These calculated values have been blurred a little, so none is exact

{"compound": "Hf0.5Zr0.5O2 in hafnia's polar orthorhombic form, with Hf and Zr in alternate (001) planes", "system": "vacancy of Hf next to interstitial H", "method": "approximate HSE06", "remark": "the host may rearrange around v_Hf–H_i(+2); a lower state of v_Hf–H_i(+2) may be missing; the host may rearrange around v_Hf–H_i(+1)", "transition level for +2/+1 relative to the VBM [eV]": 1.32}